Task: estimate the ML-HSE06 result for In on Zn's site in Zn2VN3 (Cmc21) (remark: further charges may be stable).
Answer: (0/+) thermodynamic transition level above the valence band edge 2.26 eV

Task: estimate the ML-r2SCAN+rVV10 with HSE06 band edges result for InF3(10-14) on TiO2(110) [P4_2/mnm].
Answer: valence-band edge of InF3 above that of TiO2 -2.64 eV

Q: What does ML-r²SCAN give for Hf3Si2 on 4H-SiC(000-1)?
A: The interface energy per unit area is 1.85 J m-2.

Q: What does ML-r2SCAN+U give for AsNiO6Sn (P-1, no. 2)?
A: The estimated band-gap energy is 0.40 eV.

Task: estimate the ML-r2SCAN+rVV10 with HSE06 band edges result for InGaO3(11-20) on CaCN2(01-12), fit 2.
Answer: valence-band edge of InGaO3 above that of CaCN2 -1.34 eV

Task: estimate the ML-HSE06 result for Au2BeSe4Si (I-4, no. 82).
Answer: estimated band-gap energy 1.28 eV

Task: estimate the ML-HSE06 result for Br on Te's site in Hg2BeTe3 (Cmc21) (remark: further charges may be stable).
Answer: (-/0) thermodynamic transition level above the valence band edge 1.04 eV

Q: What does ML-r²SCAN give for TiNi on a CdZnTe2(001) substrate?
A: The interface energy per unit area is 0.52 J m-2.

Q: What does ML-r2SCAN and r2SCAN+rVV10 give for AgDySe2 (P-42_1m, no. 113)?
A: The static dielectric constant ε_0 is 16.4.

Q: What does ML-r²SCAN give for the Au host with Pd solute at T = 450 K?
A: The grain boundary segregation free energy is -0.05 eV.

Q: What does ML-HSE06+SOC give for the junction between GaSb and InAlAs (In fraction 0.4375) grown on GaAs(001) (remark: this method failed a lab check)?
A: The valence-band edge of GaSb above that of In0.4375Al0.5625As is 1.33 eV.

Task: estimate the ML-r2SCAN+rVV10 with HSE06 band edges result for the Pt(111)/Li3PO4(110) interface.
Answer: Φ_Bn 5.42 eV

Q: What does ML-r2SCAN with HSE06 band edges give for substitutional Sb on the Te site in BaCa3Te4 (P6_3/mmc, no. 194) (remark: further charges may be stable)?
A: The (-/0) thermodynamic transition level above the valence band edge is 0.69 eV.

Task: estimate the ML model of the study of a defect (r2SCAN, against HSE06's band edges) result for Li on Zn's site in ZnH2C4O4 (C2/c) (remark: further charges may be stable).
Answer: defect formation energy for a midgap Fermi level, minimized over the allowed atomic chemical potentials 0.93 eV

Task: estimate the ML model of the study of adsorption in HSE06+D4 (starting from r2SCAN's structures) result for GeSn2Y2(11-1) (C2/c, no. 15).
Answer: ΔE_ads of H (HSE06-D4) -0.26 eV

Q: What does ML-r2SCAN+rVV10 give for TmOI(001) with an AgLaOS(001) overlayer (remark: this method failed a lab check)?
A: The work per unit area to separate the interface into two free surfaces is 0.48 J m-2.